# ML estimates

[ML-r²SCAN] lanthanum scandium indium arsenide La4ScInAs2 (Cmcm), (001) facet: surface energy γ = 0.82 J m⁻²
[ML-r2SCAN with HSE06 band edges] lanthanum yttrium oxide La3YO6 (R-3), magnesium substitutional on yttrium (Mg(Y)) (remark: further charges may be stable): (−/0) defect level above the top of the valence band = 1.10 eV
[an ML model of the study of adsorption in HSE06 (starting from r2SCAN's structures)] La-Mg-Al compound LaMg5Al (C2/m), (40-1) facet: HSE06 adsorption energy of OH = -1.92 eV
[ML-DD-RSH-CAM] scandium indium oxide ScInO3 (P6_3cm), cobalt substitutional on scandium (Co(Sc)) (remark: further charges may be stable): (0/+) defect level above the top of the valence band = 0.96 eV
[ML-r²SCAN] Au-Ga-Bi compound Au3Ga2Bi (Pmmn), (001) facet: surface energy γ = 0.53 J m⁻²
[ML-r²SCAN] Mn-Ga compound MnGa6 (P2/m): heat of formation = -0.03 eV atom⁻¹
[ML-r2SCAN+rVV10] neodymium titanium antimonide Nd3TiSb5 (P6_3/mcm) (remark: 4f levels left out): predicted energy gap = 0.00 eV
[ML-r²SCAN] cesium lanthanum iridium oxide Cs3La3IrO8 (R-3m): heat of formation = -2.45 eV atom⁻¹